Surrogate-model predictions for possibly hypothetical materials (not calculations)

Task: estimate the ML-r2SCAN+rVV10 result for hexagonal Cd(0001)/cubic CoSi(100) (remark: this method failed a lab check).
Answer: ideal work of separation 1.79 J/m2

Task: estimate the ML-r2SCAN+rVV10 result for body-centered cubic Ta(110)/trigonal Pr2O3(0001) (remark: this method failed a lab check).
Answer: ideal work of separation 1.95 J/m2

Q: What does ML-r2SCAN+rVV10 give for face-centered cubic Pd(100)/cubic HfO2(110) (remark: this method failed a lab check)?
A: The ideal work of separation is 1.74 J/m2.

Q: What does ML-r2SCAN+rVV10 give for M'-type GdTaO4(001)/fcc Cu(111), fit 4 (remark: this method failed a lab check)?
A: The ideal work of separation is 1.19 J/m2.

Q: What does ML-r2SCAN+rVV10 give for cubic RuSe2(100)/orthorhombic PbCl2(100), fit 2 (remark: this method failed a lab check)?
A: The ideal work of separation is 0.67 J/m2.

Q: What does ML-r2SCAN+rVV10 give for rhombohedral Bi4Se3(0001)/monoclinic Ga2O3(100) (remark: this method failed a lab check)?
A: The ideal work of separation is 0.35 J/m2.

Q: What does ML-r2SCAN+rVV10 give for cubic AlAs(111)A/inverse perovskite Ti3InN(100) (remark: this method failed a lab check)?
A: The ideal work of separation is 2.38 J/m2.

Task: estimate the ML-r2SCAN+rVV10 result for hexagonal Co(0001)/β-BaCu4S3(010) (remark: this method failed a lab check).
Answer: ideal work of separation 1.30 J/m2

Q: What does ML-r2SCAN+rVV10 give for I4/mmm OsAl2(001) on P21/c TaON(100) (remark: this method failed a lab check)?
A: The ideal work of separation is 2.42 J/m2.

Q: What does ML-r2SCAN+rVV10 give for orthorhombic BiTi8O7(010)/cotunnite-type BaH2(001) (remark: this method failed a lab check)?
A: The ideal work of separation is 0.95 J/m2.

Task: estimate the ML-r2SCAN+rVV10 result for rhombohedral Ca2PI(0001)/hexagonal Mg(0001) (remark: this method failed a lab check).
Answer: ideal work of separation 0.21 J/m2

Task: estimate the ML-r2SCAN+rVV10 result for orthorhombic BaNb2O6(010)/monoclinic Cu2GeS3(010) (remark: this method failed a lab check).
Answer: ideal work of separation 0.77 J/m2

Task: estimate the ML-r2SCAN+rVV10 result for tetragonal Ba2ZnN2(101)/cubic CaSe(100) (remark: this method failed a lab check).
Answer: ideal work of separation 0.71 J/m2

Q: What does ML-r2SCAN+rVV10 give for tetragonal SnO2(101)/VC(100) [Fm-3m] (remark: this method failed a lab check)?
A: The ideal work of separation is 2.02 J/m2.

Task: estimate the ML-r2SCAN+rVV10 result for orthorhombic AuSn4(010)/orthorhombic SiS2(100), fit 3 (remark: this method failed a lab check).
Answer: ideal work of separation 0.19 J/m2

Task: estimate the ML-r2SCAN+rVV10 result for P213 PdGa(100) on P4mm PbTiO3(100) (remark: this method failed a lab check).
Answer: ideal work of separation 1.06 J/m2

Task: estimate the ML-r2SCAN+rVV10 result for monoclinic ZrTe3(001)/cubic Ca(111) (remark: this method failed a lab check).
Answer: ideal work of separation 1.84 J/m2

Q: What does ML-r2SCAN+rVV10 give for Fm-3m CaSe(100) on Fm-3m ZrO2(110) (remark: this method failed a lab check)?
A: The ideal work of separation is 0.85 J/m2.

Q: What does ML-r2SCAN+rVV10 give for CsCl-type HoRh(110)/β-Ta2N(0001) (remark: this method failed a lab check)?
A: The ideal work of separation is 3.90 J/m2.

Task: estimate the ML-r2SCAN+rVV10 result for cubic PbF2(111)/Chevrel-phase Mo3Te4(10-11) (remark: this method failed a lab check).
Answer: ideal work of separation 0.42 J/m2

Task: estimate the ML-r2SCAN+rVV10 result for tetragonal Nb5Se4(100)/orthorhombic MgB7(001) (remark: this method failed a lab check).
Answer: ideal work of separation 1.30 J/m2

Q: What does ML-r2SCAN+rVV10 give for cubic ZrO2(110)/body-centered cubic Mo(110) (remark: this method failed a lab check)?
A: The ideal work of separation is 2.25 J/m2.

Task: estimate the ML-r2SCAN+rVV10 result for AlB2-type ThNi2(10-10)/cubic ZnGa2O4(100) (remark: this method failed a lab check).
Answer: ideal work of separation 3.69 J/m2

Task: estimate the ML-r2SCAN+rVV10 result for triclinic HfZrO4(001) [baddeleyite (001)]/cubic Na2S(111) (remark: this method failed a lab check).
Answer: ideal work of separation 0.67 J/m2

Q: What does ML-r2SCAN+rVV10 give for hexagonal YGa2(0001)/orthorhombic AlInN2(100) [wurtzite (11-20)] (remark: this method failed a lab check)?
A: The ideal work of separation is 2.89 J/m2.

Q: What does ML-r2SCAN+rVV10 give for rhombohedral CsICl2(11-20)/hexagonal InGaO3(10-12) (remark: this method failed a lab check)?
A: The ideal work of separation is 0.53 J/m2.

Q: What does ML-r2SCAN+rVV10 give for orthorhombic Sb2S3(100)/tetragonal CuAu(101) (remark: this method failed a lab check)?
A: The ideal work of separation is 0.83 J/m2.

Q: What does ML-r2SCAN+rVV10 give for hexagonal BN(0001)/body-centered cubic Ag3PO4(110) (remark: this method failed a lab check)?
A: The ideal work of separation is 0.46 J/m2.

Task: estimate the ML-r2SCAN+rVV10 result for monoclinic La2SiO5(10-1)/wurtzite-derived Mg2PN3(100) (remark: this method failed a lab check).
Answer: ideal work of separation 1.16 J/m2

Task: estimate the ML-r2SCAN+rVV10 result for trigonal Ta2C(0001)/orthorhombic Ru2Si(100) (remark: this method failed a lab check).
Answer: ideal work of separation 5.83 J/m2

Task: estimate the ML-r2SCAN+rVV10 result for antifluorite Rh2P(100)/cubic Ge(100) (remark: this method failed a lab check).
Answer: ideal work of separation 3.75 J/m2

Task: estimate the ML-r2SCAN+rVV10 result for Fm-3m Ag(100) on Fm-3m PbS(100), fit 2 (remark: this method failed a lab check).
Answer: ideal work of separation 0.92 J/m2